Surrogate-model predictions

According to ML-predicted r2SCAN, Sn on the Si site paired with a Si vacancy in charge state 0 in SiC in F-43m (3C) has a diffusion barrier of 5.59 eV.
According to ML-estimated HSE06, Ti on Hf's site next to interstitial vanadium (V, which isn't a vacancy) in monoclinic HfO2 in P21/c (remark: shallow levels aren't counted) has a trap depth Ec − Et (+2/+1) of 2.74 eV.
According to ML-HSE06, Mn in an interstitial position next to vanadium in an interstitial position in diamond cubic silicon (remark: shallow levels aren't counted) has a (+2/+1) level's depth below the conduction band minimum of 0.65 eV.
According to ML-estimated r2SCAN, Cl(O) diffusing via V(O) with charge +3 in Y3Al5O12 in Ia-3d (garnet) has a migration energy of 1.99 eV.
At the ML-HSE06 level, a F interstitial beside W replacing a Ga atom in wurtzite GaN in P63mc shows a reaction energy gain for W_Ga(+3) + F_i(-1) → W_Ga–F_i(+2) of 1.69 eV.
According to ML-HSE06, substitutional C on the O site paired with Re occupying one Ga site at nearest-neighbour distance in β-Ga2O3 (remark: shallow levels aren't counted) has a E(+6/+4) − E_VBM of 1.46 eV.
At the ML-estimated HSE06 level, the Hf-on-In substitution and B at a site normally held by Ga side by side in InGaZnO4 in P2/m (an ordered alloy) (remark: shallow levels aren't counted) shows a transition level above valence band (+2/+1) of 0 eV.
According to estimated HSE06, Se_O + V_O complex with charge +2 in quartz-type GeO2 has a migration barrier of 3 eV.
At the ML-HSE06 level, a Si atom occupying an Al site next to a Cl atom at an interstitial site in theta-Al2O3 (remark: shallow levels aren't counted) shows a 0/-2 level, VBM-referenced of 6.44 eV.
According to surrogate HSE06, the C_P-Zr_In complex in zinc-blende InP in F-43m has a binding energy (positive if they attract) (C_P(-1) + Zr_In(+1) → C_P–Zr_In(0)) of 0.42 eV.
According to surrogate HSE06, W on the Zr site beside In replacing a Zr atom in HfZrO4 in Pc (an ordered alloy) has a Fermi-level-dependent binding energy at the host's own trapped hole's level of 0.04 eV.
At the ML-estimated r2SCAN level, Ta_i carrying total charge +3 in bixbyite In2O3 shows an activation energy for migration of 1.89 eV.